Rough figures, taken from calculations and perturbed at random.

The approximate r2SCAN number for the (+/-) transition level above the valence band of the hydrogen interstitial in alpha-tin(II) oxide (P4/nmm) (remark: at or just beyond a band edge in HSE06) is 0.67 eV.
Property: GB segregation energy E$_{seg}$ per defect; system: a Σ3(111) CSL boundary in Mo hosting carbon in interstitial void no. 1; approximate r2SCAN (VASP, on a learned potential's structure, mesh ang: 32) value: -2.39 eV.
Going by approximate HSE06 + SOC, the change in electron barrier height (ΔΦ$_B$,n) for Se_Si on the film side of the a-Ti$_{0.50}$(Si,Ge)0.50/Si$_{0.5}$Ge$_{0.5}$ interface (sample 21, site 5, coordination: 7 Ti + 1 Ge) should be 0.14 eV.
Evaluating the energy at the P site in bulk InP relative to the main interface site for the Se-for-As or Se-for-P substitution at the heterointerface of In$_{0.5}$Ga$_{0.5}$As on (001)-oriented InP (1.43×10¹⁴ atoms/cm²) with approximate HSE06 gives 0.00 eV.
In the case of HfO$_2$ covered by Ir$_3$Be (remark: a learned potential made the glass), the work of adhesion W$_{ad}$ for rigid separation from approximate r2SCAN is about 3.32 J/m2.
Based on approximate r2SCAN+rVV10 with HSE06 band edges, the hole Schottky barrier for the TiC(100)/ScVO$_4$(110) interface (remark: this method failed a lab check: a barrier's change between two metals on one substrate) is estimated at 4.03 eV.
Based on approximate r2SCAN, the band line-up shift (Si$_{0.5}$Ge$_{0.5}$ minus Si) for a substitutional N impurity (Ge or Si site) at the Si$_{0.5}$Ge$_{0.5}$-on-Si(110) interface (1.19×10¹⁴ atoms/cm²) (remark: another sort of site lies lower; the alloy is an ordered stand-in) is estimated at 0.0 eV.
For a system consisting of the GaAs/Ge(001) heterojunction with Sb replacing an interfacial Ge atom (1.55×10¹⁴ atoms/cm²), the approximate HSE06 energy difference ΔE (substitutional site in the 2nd Ge atomic plane minus main interfacial site) is about 0.03 eV.
The approximate r2SCAN data give the migration barrier along [0 0 1] for As migration by the vacancy mechanism in Si2N2O (Cmc21, orthorhombic, on N's site, paired with a vacancy of N, charge +1) (remark: The program warned of excitonic_instability at the lowest form or on the highest hop, so an electronic state may not be the lowest; At the highest saddle the closed shell isn't the lowest electronic state) as 4.0 eV.
In this work, the ΔE for solute transfer (bulk GaN → bulk Al$_{0.25}$Ga$_{0.75}$N) for Se incorporated on the N sublattice at the Al$_{0.25}$Ga$_{0.75}$N-on-GaN(0001) interface (2.85×10¹⁴ atoms/cm²) at the approximate HSE06 level is 0.2 eV.
The acceptor ionization energy (0/-) obtained with approximate r2SCAN for a pair made of a fluorine atom occupying an oxygen lattice site and the hafnium vacancy in orthorhombic hafnium(IV) oxide (HfO$_2$) (Pca2$_1$) (remark: the host may rearrange around F_O–v_Hf(0); F_O–v_Hf can rearrange into a lower defect) is 0.8 eV.
Estimated E$_m$ (3D) for chlorine diffusing interstitially in fluorite-type calcium difluoride (Fm$\bar{3}$m, q=+1) (approximate HSE06): about 0.88 eV.
In the case of Al on Zn's site next to a vacancy of Zn in InGaZnO4 (P2/m, an ordered alloy), the pair binding energy for E$_F$ at the CBM (isolated defects minus complex) from approximate HSE06 is about 1.38 eV.
Entry for the PtSi/Si(111) interface, with segregated Au (remark: this method failed its lab check): approximate r2SCAN with HSE06 band edges electron Schottky barrier = 0.56 eV.
Next is a bilayer with YOBr on top of In2Se3-oct, where approximate r2SCAN+rVV10 with HSE06 band edges puts the CBO (YOBr − In$_2$Se$_3$-oct) at about 3.37 eV.
